# Values estimated by a neural network (not first-principles results)

ScPt7Ge2 (No. 139) | ML-r2SCAN | solar-weighted absorptance of an optically thick sample: 41.8 %
Ca6ZnSb2 (No. 189) | ML-r2SCAN+rVV10 | solar-weighted absorptance of an optically thick sample: 56.0 %
Sr3Rh2Sn4 (No. 12) | ML-r2SCAN | solar-weighted absorptance of an optically thick sample: 49.2 %
Ca2Nb3Sb4 (No. 139) | ML-r2SCAN | solar-weighted absorptance of an optically thick sample: 52.8 %
BaSrBe3FeNi (No. 166) | ML-r2SCAN | solar-weighted absorptance of an optically thick sample: 47.9 %
SrMgPt2C2 (No. 164) | ML-r2SCAN | solar-weighted absorptance of an optically thick sample: 46.3 %
SrCaIn2Bi2P (No. 12) | ML-r2SCAN+rVV10 | solar-weighted absorptance of an optically thick sample: 47.4 %
Tm10Hf6MoPd (No. 107) | ML-r2SCAN | solar-weighted absorptance of an optically thick sample: 41.6 %
AgZn6Sn (No. 148) | ML-r2SCAN | solar-weighted absorptance of an optically thick sample: 17.2 %
NbCo2In9 (No. 191) | ML-r2SCAN | solar-weighted absorptance of an optically thick sample: 39.1 %
La4Mg4Bi9Rh6Au (No. 51) | ML-r2SCAN | solar-weighted absorptance of an optically thick sample: 47.5 %
HoIrGe2 (No. 63) | ML-r2SCAN | solar-weighted absorptance of an optically thick sample: 44.6 %
Hf4AsTe5 (No. 12) | ML-r2SCAN+rVV10 | solar-weighted absorptance of an optically thick sample: 56.0 %
LaNi2RuMg4 (No. 166) | ML-r2SCAN | solar-weighted absorptance of an optically thick sample: 38.1 %
V3N2 (No. 164) | ML-r2SCAN | solar-weighted absorptance of an optically thick sample: 37.3 %
Th4NiCu2Nb (No. 166) | ML-r2SCAN | solar-weighted absorptance of an optically thick sample: 32.2 %